Estimates, from a fitted model

Inset: La$_{0.73}$Lu$_{0.27}$As; ML-estimated static dielectric constant = 17.9.
Ba$_{3}$Ca$_{2}$Sb$_{4}$O$_{15}$ sample notes — ML-estimated static dielectric constant ε_s should be 19.
This thesis concerns Cr$_{1.89}$Ga$_{0.11}$O$_{3}$, which has an ML-estimated static relative permittivity of 13.3.
Parameter used for YTiNbO$_{6}$ (Pbcn) — ML-estimated static dielectric constant ε_s: 24.0
Caption: Sr$_{0.92}$Ba$_{0.08}$HfO$_{3}$ unit cell. ML-estimated static relative permittivity: 28.